Calculated results with some random noise added

approximate HSE06 run on hexagonal La2O3, interstitial O atom paired with substitutional Y on the La site at nearest-neighbour distance finished: energy of the +2/0 transition above the valence band top = 0.72 eV
approximate HSE06 run on hexagonal GaN, substitutional phosphorus on the nitrogen sublattice beside manganese in place of one gallium atom finished: transition level above valence band (0/-1) = 2.51 eV
approximate HSE06 run on zinc-blende CdTe, Ga_Cd-V_Te complex finished: (+3/+1) level measured from the valence band maximum = 0.05 eV
approximate HSE06 run on CuAu-I ordered InGaAs2 (P-4m2), Te_As-V_In complex, an ordered alloy finished: 0/-1 level relative to the VBM = 0.13 eV
approximate HSE06 run on zinc-blende ZnSe, V_Se-V_Zn complex finished: 0/-2 ionization level above the VBM = 1.86 eV
approximate HSE06 run on polar orthorhombic HfO2, Al substituting for Hf paired with a Ti atom occupying a Hf site finished: 0/-1 thermodynamic level (from VBM) = 1.68 eV
approximate HSE06 run on HfSiO4 (I41/amd), Si substituting for Hf beside B on the Si site finished: transition level above valence band (-1/-2) = 5.73 eV
approximate HSE06 run on 2H-AlN, complex of a single Hf atom replacing Al and a single N vacancy at nearest-neighbour separation (remark: Hf_Al–v_N(+4) may not be converged; at or just beyond a band edge in HSE06) finished: E(+4/+3) − E_VBM = 0.09 eV
approximate HSE06 run on zinc-blende InP, S_P substitution next to Sn in place of one In atom finished: thermodynamic +2/0 level above the valence band = 1.32 eV
approximate HSE06 run on Hf0.5Zr0.5O2 in hafnia's polar orthorhombic form, with Hf and Zr in alternate (001) planes, single Ga atom replacing Hf as a nearest neighbour of W on the Hf sublattice (remark: a level of Ga_Hf–W_Hf may be missing) finished: transition level for 0/-1 relative to the VBM = 3.14 eV
approximate HSE06 run on rhombohedral LaAlO3 (R-3c), interstitial H beside F replacing an O atom finished: transition level above valence band (+2/0) = 4.02 eV
approximate HSE06 run on silicon, nearest-neighbor pair of a Si_i interstitial and Sb in place of one Si atom (remark: the host may rearrange around Sb_Si–Si_i(-1)) finished: transition level for 0/-1 relative to the VBM = 0.83 eV